Estimates for ideal, clean interfaces

Crystal & Functional & W_sep [J/m²] \\
\hline
cubic TaN (100) deposited on Ru2Si (010) & surrogate r²SCAN+rVV10 & 3.48 \\
NaF (100) deposited on orthorhombic BiVO4 (010) & surrogate r²SCAN+rVV10 & 0.34 \\